Rough figures, taken from calculations and perturbed at random.

For an interstitial Li atom at the Si0.5Ge0.5-on-Si(001) interface (1.69×10¹⁴ cm⁻²) (remark: the alloy is an ordered stand-in), the approximate hybrid DFT (HSE06) partition energy (inside Si0.5Ge0.5 less inside Si) is about -0.10 eV.
This section concerns Cl_i at the AlN/GaN(0001) heterointerface (2.85×10¹⁴ cm⁻²), whose partition energy (inside AlN less inside GaN) in approximate hybrid DFT (HSE06) is about 0.32 eV.
The approximate DFT (r2SCAN) prediction for the partition energy (inside Si less inside Si0.75Ge0.25) of As in place of Ge or Si at the interface of Si on Si0.75Ge0.25(001) (1.66×10¹⁴ per cm²) (remark: the alloy is an ordered stand-in) is 0.1 eV.
Evaluating the partition energy (inside In0.5Al0.5P less inside In0.5Ga0.5P) for Cu_i at the In0.5Al0.5P/In0.5Ga0.5P(001) heterointerface (1.55×10¹⁴ cm⁻²) with approximate DFT (r2SCAN) gives -0.23 eV.
We consider S in place of P at the interface of In0.5Al0.5P on In0.5Ga0.5P(001) (1.55×10¹⁴ per cm²), for which the approximate DFT (r2SCAN) partition energy (inside In0.5Al0.5P less inside In0.5Ga0.5P) is about 0.0 eV.
The table lists the approximate DFT (r2SCAN) partition energy (inside In0.25Ga0.75N less inside GaN) for Cu_i at the In0.25Ga0.75N/GaN(0001) heterointerface (2.85×10¹⁴ cm⁻²) as -0.5 eV.
For the partition energy (inside Si less inside Si0.75Ge0.25) for substitutional Pb on Ge or Si sites at the Si/Si0.75Ge0.25(001) heterointerface (1.66×10¹⁴ cm⁻²) (remark: the alloy is an ordered stand-in), the approximate hybrid DFT (HSE06) value is about 0.04 eV.
